Machine-learning estimates.

We ran ML-DFT (r2SCAN) on the neutral V_Mg defect in MgSr2GaO4F (space group I4/mcm) (Mg-rich) and found that its change in total magnetic moment is 1.40 Bohr magnetons.

When the neutral V_In defect in platinum indium boride Pt5InB (space group P4/mmm) (In-rich) is calculated with ML-DFT (r2SCAN), the change in total magnetic moment is 0.01 Bohr magnetons.

We ran ML-r²SCAN+rVV10 on the neutral V_S defect in AuAsS4 (space group P-1) (S-rich) and found that its change in total magnetic moment is -0.01 Bohr magnetons.

We ran ML-r²SCAN+rVV10 on the neutral V_Mg defect in magnesium selenide (space group I-43d) (Mg-rich) and found that its change in total magnetic moment is 1.74 Bohr magnetons.